According to ML-r2SCAN+rVV10, a-Se80S17La3 (remark: a learned potential made the glass) has a mean coordination of 2.

At the ML-r2SCAN+rVV10 level, a-Se84Ga11Ge5 (remark: a learned potential made the glass) shows a mean coordination of 2.

According to ML-r2SCAN+rVV10, amorphous Sb14Se23Te41S22 (remark: a learned potential made the glass) has a mean coordination of 2.

According to ML-r²SCAN, Fe71Ta18Ni11 metallic glass (remark: a learned potential made the glass) has a mean coordination of 13.

At the ML-r2SCAN+rVV10 level, a-Mo81H19 (ρ = 2.063 g/cm³) (remark: a learned potential made the glass; the potential biases the coordination) shows a mean coordination of 9.

According to ML-r2SCAN+rVV10, a-Se43Ce40Si17 (remark: a learned potential made the glass) has a mean coordination of 7.

According to ML-r²SCAN, amorphous Ni74N22Zr4 (remark: a learned potential made the glass) has a mean coordination of 10.

At the ML-r2SCAN+rVV10 level, amorphous Si55H45 at 1.839 g/cm³ (remark: a learned potential made the glass; the potential biases the coordination) shows a mean coordination of 4.

According to ML-r2SCAN+rVV10, a-Si0.56N0.17H0.27 (ρ = 1.966 g/cm³) (remark: a learned potential made the glass; the potential biases the coordination) has a mean coordination of 4.

At the ML-r²SCAN level, W61C23Zr16 metallic glass (remark: a learned potential made the glass) shows a mean coordination of 11.

At the ML-r²SCAN level, Cu88Zr12 metallic glass (remark: a learned potential made the glass) shows a mean coordination of 12.

At the ML-r2SCAN+rVV10 level, a-H48Si23N17O12 (ρ = 1.978 g/cm³) (remark: a learned potential made the glass; the potential biases the coordination) shows a mean coordination of 4.

At the ML-r2SCAN+rVV10 level, a-Si53Te47 (remark: a learned potential made the glass) shows a mean coordination of 3.

At the ML-r2SCAN+rVV10 level, amorphous Ga27Te73 (remark: a learned potential made the glass) shows a mean coordination of 3.

At the ML-r2SCAN+rVV10 level, a-Te75In15Sb10 (remark: a learned potential made the glass) shows a mean coordination of 3.

At the ML-r2SCAN+rVV10 level, amorphous In5Ge20Te75 (remark: a learned potential made the glass) shows a mean coordination of 3.

At the ML-r²SCAN level, Co62Nb27Ta11 metallic glass (remark: a learned potential made the glass) shows a mean coordination of 12.

At the ML-r²SCAN level, Co52W31Zr17 metallic glass (remark: a learned potential made the glass) shows a mean coordination of 12.

At the ML-r²SCAN level, Co70Fe18B8Si4 metallic glass (remark: a learned potential made the glass) shows a mean coordination of 12.

According to ML-r2SCAN+rVV10, a-S87Li13 (remark: a learned potential made the glass) has a mean coordination of 3.

According to ML-r2SCAN+rVV10, a-Te55S24Si21 (remark: a learned potential made the glass) has a mean coordination of 2.

According to ML-r2SCAN+rVV10, a-Ge37Sb35S17Te11 (remark: a learned potential made the glass) has a mean coordination of 3.

According to ML-r2SCAN+rVV10, a-C19Si81 (ρ = 2.244 g/cm³) (remark: a learned potential made the glass; the potential biases the coordination) has a mean coordination of 4.

At the ML-r2SCAN+rVV10 level, amorphous C59H41 at 1.779 g/cm³ (remark: a learned potential made the glass; the potential biases the coordination) shows a mean coordination of 3.